These calculated values have been blurred a little, so none is exact.

In the case of an O$_{F}$-H$_{i}$ pair in fluorite CaF$_2$, the E$_{bind}$ (neutral defects, positive if bound) from approximate HSE06 is 4.67 eV.
If approximate HSE06 + SOC is used for the interface of In$_{0.4375}$Ga$_{0.5625}$As$_{0.6875}$Sb$_{0.3125}$ with Al$_{0.4375}$Ga$_{0.5625}$As$_{0.0625}$Sb$_{0.9375}$, pseudomorphic on InAs(001), the resulting valence band step from Al$_{0.4375}$Ga$_{0.5625}$As$_{0.0625}$Sb$_{0.9375}$ to In$_{0.4375}$Ga$_{0.5625}$As$_{0.6875}$Sb$_{0.3125}$ is -0.35 eV.
If you need the energy of segregation from the bulk for the C impurity occupying Si site 1 in layer 1 of an amorphous Ti$_{0.50}$Si$_{0.50}$ contact to Si (2 Ti and 3 Si neighbors, wide sample 1), approximate r2SCAN (VASP, unrelaxed) gives -0.81 eV.
Q: What is the approximate dielectric-dependent hybrid + SOC conduction band step from β-Ga$_2$O$_3$ to β-Al$_{1.5}$In$_{0.5}$O$_3$ for β-Ga2O3/β-Al1.5In0.5O3 on β-Ga2O3(010)? A: about 0.88 eV.
This section concerns TeO$_2$/MoTe$_2$ bilayer, whose conduction band step from MoTe$_2$ to TeO$_2$ in approximate r2SCAN+rVV10 with HSE06 band edges is 0.5 eV.
Next is C in place of Ge or Si at the interface of Si0.5Ge0.5 on Si(111) (1.95×10¹⁴ per cm²) (remark: the alloy is an ordered stand-in), where approximate r²SCAN puts the shift in band alignment of Si$_{0.5}$Ge$_{0.5}$ with respect to silicon at about -0.09 eV.
Using approximate r²SCAN, we find that the migration energy (E$_m$) for three-dimensional transport for diffusion of interstitial Hf in bixbyite In$_2$O$_3$ (+4 charge state) (remark: In r2SCAN a form with the displaced host atom further from the guest, or the host further rearranged, lies up to 0.9 eV below the lowest compact form) is about 1.40 eV.
Result for MoSeS/PdSe$_2$ bilayer (remark: this method failed a lab check: barrier for holes), approximate r2SCAN+rVV10 with HSE06 band edges level, valence band step from MoSeS to PdSe$_2$: about -0.03 eV.
In the case of vacancy-assisted diffusion of substitutional Cd on Be sites in wurtzite BeO (-2 charge state), the highest solute-jump saddle-point energy E$_{sp}$ from approximate HSE06 is about 0.3 eV.
As for the As_Si defect at film site 1 of Si/a-Ti$_{0.50}$Si$_{0.50}$ interface sample 6 (coordination environment: 2 Ti, 4 Si), the shift in the Schottky barrier for electrons with approximate r2SCAN (Ansatz, on VASP's structure, cutoff ev: 600) comes out at -0.08 eV.
The 3D migration energy E$_m$ (upper bound) obtained with approximate r²SCAN for diffusion of interstitial Pt in orthorhombic YF$_3$ (+2 charge state) is about 2.52 eV.
Entry for N$_{O}$ in cubic Sc$_2$O$_3$: approximate HSE06 metastable (4+/3+) level's depth below the conduction band minimum = 4.63 eV.
Result for orthorhombic Cu$_3$AsS$_4$ (010) grown on monoclinic V$_2$O$_5$ (001), approximate r2SCAN+rVV10 with HSE06 band edges level, valence band step from V$_2$O$_5$ to Cu$_3$AsS$_4$: about 1.99 eV.
As for an Y$_{Hf}$-V$_{O}$ pair in orthorhombic HfO$_2$ (Pca2$_1$), the E$_{bind}$ (Y$_{Hf}^{0}$ + V$_{O}^{2+}$ -> (Y$_{Hf}$-V$_{O}$)$^{2+}$, positive if bound) with approximate r²SCAN comes out at 0.34 eV.
